Estimated by a model fitted to DFT

WC (10-10) [P-6m2] deposited on Nb5Se4 (110) [I4/m] by ML-r2SCAN+rVV10 → work per unit area to separate the interface into two free surfaces 2.08 J/m²
ZrSiS (001) [P4/nmm] deposited on CaZn2P2 (10-11) [P-3m1] by ML-r2SCAN+rVV10 (remark: this method failed a lab check: work of separation) → work per unit area to separate the interface into two free surfaces 0.44 J/m²
LiTl (111) [Pm-3m] deposited on HfO2 (001) [P42/nmc] by ML-r2SCAN+rVV10 (remark: this method failed a lab check: work of separation) → work per unit area to separate the interface into two free surfaces 1.04 J/m²
BiFeO3 (11-20) [R3c] deposited on BP (110) [F-43m] by ML-r2SCAN+rVV10 → work per unit area to separate the interface into two free surfaces 2.29 J/m²